Formula, Symmetry, Case, Theory, Remark, Result
cubic RuAl (100)/trigonal BeF2 (10-11) interface, -, -, ML-r²SCAN+rVV10 with HSE06 band edges, this method failed a lab check, electron barrier 3.2 eV
BiW/amorphous ZrO2 gate stack, -, -, ML-DFT (r2SCAN), a learned potential made the glass, unrelaxed work of separation 0.2 J/m²
"glassy Si–La–Y–O–N (24.2 at.% Si, 8.8 at.% La, 3.7 at.% Y, 55.7 at.% O and 7.6 at.% N)", -, -, an ML model of a learned potential, -, density 3.8 g/cm³
NaPb2ScO6, #146, T = 300 K, ML-DFT (r2SCAN), -, isotopically pure lattice thermal conductivity 5 W/(m K)
tetragonal LiOH (001) on top of tetragonal Sr4As2O (001), -, -, ML-r²SCAN+rVV10, this method failed a lab check, work of separation 0.6 J/m²
Sc2Si2S7, #14, "neutral V(S) defect, S-rich", ML-HSE06+D3, -, defect formation energy 2.4 eV
Na5Zn2Ni3La5O15, Cm, -, ML-hybrid DFT (HSE06), -, predicted band gap 3.2 eV
YCo3Ge2, #191, -, ML-DFT (r2SCAN), -, plasma frequency 3.4 eV
glassy In20.6Zn14.1Ga8.1O57.2, -, -, ML-r²SCAN+rVV10, a learned potential made the glass, formation energy -1.8 eV/atom
FeCo2GaN, #123, (104) face, ML-DFT (r2SCAN), -, adsorption energy of O by r2SCAN -0.2 eV
Y2Cu4Ga3Sn, #115, (100) face, ML-r²SCAN+rVV10, -, work function 4.3 eV
hcp Os (10-11)/zinc-blende BeTe (110) interface, -, -, ML-r²SCAN+rVV10 with HSE06 band edges, this method failed a lab check, electron barrier 1.2 eV
NbS2/monolayer HfSe2 contact, -, -, ML-r²SCAN+rVV10 with HSE06 band edges, this method failed a lab check, electron barrier 1.2 eV
Fr8Na3Ca6Al3H26, P-1, -, ML-DFT (r2SCAN), -, mean electron mass 0.8 m_e
Sc2Al3Ag3Te9, #78, "V(Sc) defect, at the defect's most favorable μ limit", ML-r²SCAN+rVV10 with HSE06 band edges, further charges may be stable, formation energy with Fermi level in mid gap 0.8 eV
Ag4Al, #198, -, ML-DFT (r2SCAN), -, plasma frequency 3.6 eV
VP on diamond(110), -, -, ML-r²SCAN with HSE06 band edges, this method failed a lab check, electron barrier 4.2 eV
LaYTeS, #14, -, ML-DFT (r2SCAN), -, bulk modulus 70 GPa
ScAlAs2, #26, "vacancy-mediated Sc self-diffusion, ion charge: 3, path: the easiest", ML-r²SCAN on a learned potential's paths, -, migration barrier 1.0 eV
Fr2Be3Te4, #72, -, ML-DFT (r2SCAN), -, predicted band gap 2.5 eV
As8O, #90, -, "ML-r²SCAN, quasi-harmonic to first order", -, mean linear thermal expansion at 300 K by r2SCAN 13 10⁻⁶/K
CsSr3NpUPa6O24, #2, -, ML-DFT (r2SCAN), -, predicted band gap 1.1 eV
film of CuAu (101) on ZnTiO3 (0001) (ilmenite structure), -, -, ML-r²SCAN+rVV10 with HSE06 band edges, -, electron barrier 2.3 eV
Mg2Ti3Pt23, #99, (117) face, an ML model of the study of adsorption in HSE06 (starting from r²SCAN's structures), -, adsorption energy of Cl by HSE06 -1.6 eV
amorphous Sn67Si33 oxide, -, -, ML-r²SCAN+rVV10, a learned potential made the glass, density 5.0 g/cm³
LiCaP, #186, -, ML-DFT (r2SCAN), -, energy of formation -1.2 eV/atom
cubic Ar (111)/cubic KCl (100), -, -, ML-r²SCAN+rVV10 with HSE06 band edges, -, valence offset (film less substrate) -3.9 eV
Cu2BeGeS4, #82, -, an ML model of an optimally tuned hybrid with spin-orbit coupling, -, predicted band gap 2.4 eV
amorphous SiO2/HfO2 stack with an oxide layer whose cations are 50% silver and 50% polonium at a combined areal density of 10.9×10¹⁴ cm⁻², -, -, ML-DFT (r2SCAN), a learned potential made the glass; this method failed a lab check; the HfO2 is largely crystalline, threshold shift -0.91 V
NiCoSnS4, #91, -, ML-hybrid DFT (HSE06), -, predicted band gap 0.7 eV
cubic PdCu3 (110)/cubic Rb2TeCl6 (110) interface, -, -, ML-r²SCAN+rVV10 with HSE06 band edges, this method failed a lab check, electron barrier 0.7 eV
MgIr, #221, -, "ML-r²SCAN, quasi-harmonic to first order", -, mean linear thermal expansion at 300 K by r2SCAN 10 10⁻⁶/K